Output of a DFT surrogate for materials that may not exist (not simulated directly)

With ML-r2SCAN+rVV10, we obtain for TiAl(101) on LaGaO3(120) (orthorhombic perovskite structure) (remark: this method failed a lab check) an interface separation energy of 2.09 J/m2.

Calculations on SnNi2P2 (I4/mmm, #139) with ML-DFT-r2SCAN yield an electrical resistivity at 300 K of 21.3 μΩ-cm.

With ML-DFT-HSE06, we obtain for Li4CuNBr2 (Pbcn, #60) an estimated VBM–CBM gap of 2.94 eV.

Calculations on the ErSb(100)/trigonal GeO2(10-10) interface with ML-r2SCAN+rVV10 with HSE06 band edges (remark: this method failed a lab check; 4f levels left out) yield a Schottky barrier height for electrons of 1.16 eV.

With ML-DFT-r2SCAN, we obtain for Cd3RhTmO6 (R-3c) (remark: 4f levels left out) an estimated VBM–CBM gap of 1.11 eV.

With ML-HSE06 + SOC, we obtain for In0.625Ga0.375As0.875P0.125/In0.8125Ga0.1875As0.375Sb0.625 on In0.4375Ga0.5625As(001) (remark: this method failed a lab check) a ΔE_c (In0.8125Ga0.1875As0.375Sb0.625 relative to In0.625Ga0.375As0.875P0.125) of 0.25 eV.

Calculations on Zr4ZnGa10Al (Pmm2) with ML-r2SCAN+rVV10 yield an E_f of -0.52 eV atom⁻¹.

Calculations on a-(SiO2)0.506(La2O3)0.154(TiO2)0.259(Al2O3)0.08 with ML-r2SCAN with HSE06's shift (remark: a learned potential made the glass; this method failed a lab check) yield an estimated Tauc gap of 4.61 eV.

Calculations on a gold dopant on a strontium site (Au(Sr)) in Sr6SeS5 (C2/m, #12) with ML-DFT-HSE06 (remark: further charges may be stable) yield a transition level ε(+/0) measured from the VBM of 0.58 eV.

With ML-DFT-r2SCAN, we obtain for the (001) Pt8Al2Si surface (C2/m, #12) a workfunction of 5.16 eV.

Calculations on the (0001) Cs2Tl6Hg8Se9S3 surface (P-6m2, #187) with ML-DFT-r2SCAN yield a valence band maximum below the vacuum level of 4.05 eV.

Calculations on ZrTa2 (Cmmm, #65) with ML-DFT-r2SCAN yield a bulk modulus B of 147 GPa.

Calculations on Mg9Sc2SiC3 (Pnma) with ML-DFT-r2SCAN yield a G of 47.7 GPa.

With ML-DFT-r2SCAN, we obtain for the (100) facet of BiCuOTe (bismuth copper oxytelluride) (P4/nmm, #129) (from the bulk band edges) a valence band maximum below the vacuum level of 3.97 eV.

With ML-DFT-r2SCAN, we obtain for NaTlIrF6 (P-31c, #163) a bulk modulus B of 27.3 GPa.

Calculations on GaCrF6 (C2/m) with ML-DFT-HSE06 yield an estimated VBM–CBM gap of 5.53 eV.

With ML-r2SCAN+rVV10, we obtain for CePuS2I6 (R3c, #161) an estimated VBM–CBM gap of 0.45 eV.

Calculations on the (103) SrCa2As2 surface (I4/mmm, #139) (from the bulk band edges) with ML-DFT-HSE06 yield a valence band maximum below the vacuum level of 3.44 eV.

With ML-DFT-r2SCAN, we obtain for the HfC–AlN(0001) interface an interfacial energy γ of 1.73 J/m2.

Calculations on AuVS2 (P63/mmc) with ML-DFT-HSE06 yield an estimated VBM–CBM gap of 0.71 eV.

With ML-r2SCAN+rVV10, we obtain for Ra2ZrP2S8 (P4332) an effective mass of electrons of 2.36 m_0.

With ML-r2SCAN+rVV10 with HSE06 band edges, we obtain for a fluorine dopant on a sulfur site (F(S)) in Ag3NbS4 (P-43m, #215) (remark: further charges may be stable) a transition level ε(0/-) measured from the VBM of 2.01 eV.

With ML-r2SCAN+rVV10 with HSE06 band edges, we obtain for the Co2Al9(101)/Mg2Sn(111) interface (remark: this method failed a lab check) a Schottky barrier height for electrons of 0.04 eV.

With ML-DFT-r2SCAN, we obtain for K4Lu4V6Ru2O29 (C2, #5) an estimated VBM–CBM gap of 0.70 eV.